Properties predicted by machine learning (not calculations).

triclinic Cr1 Li3 O4 [#2], temperature: 300 by ML-r2SCAN => directionally averaged lattice thermal conductivity κl at 300 K for a monoisotopic composition (Peierls–Boltzmann equation, r2SCAN) 5.0 W/m-K
Zr2Co/c-BN (110) contact by ML-r2SCAN with HSE06 band edges (remark: this method failed a lab check) => Schottky barrier height for electrons 3.13 eV
BiScO3/Bi0.5La0.5ScO3 heterostructure, coherently strained to (001)-oriented KTaO3 by an ML model of a dielectric-dependent hybrid+SOC (remark: this method failed a lab check) => valence band offset (BiScO3 relative to La0.5Bi0.5ScO3) 0.02 eV
trigonal Ni2 Pt1 Zr1 [#157] by ML-r2SCAN => plasma frequency 2.67 eV